Machine-learning estimates, not calculations

Compound, Space group, System, Theory, Remark, Result
monoclinic HfO2, -, P at a site normally held by O with Mn on the Hf sublattice as its nearest neighbour, estimated HSE06, -, binding energy (positive if they attract) (Mn_Hf(-3) + P_O(-1) → Mn_Hf–P_O(-4)) -0.2 eV
SiC, P63mc, "vacancy-assisted Fe on C sites (with V_C) carrying total charge +3, 4H", surrogate HSE06, -, migration barrier 4.99 eV
α-Al2O3, -, nearest-neighbor pair of a Fe_i interstitial and substitutional Cl on the O sublattice, ML-HSE06, -, Fermi-level-dependent binding energy at mid-gap -0.3 eV
alpha-GaN, -, complex of a C atom at an interstitial site and a Ga_i interstitial, ML-predicted HSE06, shallow levels aren't counted, position of the +1/0 level above the VBM 2.76 eV